Estimates, from a fitted model

For each compound: ML-estimated bulk modulus [GPa]; ML-estimated Debye characteristic temperature [K]; ML-estimated volume per atom [Å³ per atom]; ML-estimated isotropic shear modulus [GPa]; ML-estimated hardness [HV]
N2H6Ru: 23.4 373 8.39 17 236
CoBi2O4: 57 235 15.21 26 299
K5Ca2F9: 37.5 354 18.01 19 66
Ir0.63Rh0.37 (Fm-3m): 319 440 13.95 200 163
CaSb2O3(AsO4)2: 72 400 13.53 41 547
CaCo1.469Ni0.0782Pd0.3128As2: 75 283 16.90 43 477
Ca(HS)2: 20.8 283 18.38 12 145
HfAg8P2O11: 89 239 13.95 22 293
CaSi1.9Ge0.1: 62 444 21.8 37 493
NiFe0.1Co0.9P: 196 446 11.17 79 709
YbPd2Zn20: 92 323 15.43 46 493
SiW: 257 491 13.92 150 1262
Y2SnS4: 61 278 23.9 29 262
CeYAs6O12: 48.5 311 15.52 25 372
VSnF7 (P2_1/m, No. 11): 19.5 286 13.88 19 381
BaZnAsCl: 43.5 260 25.9 24 241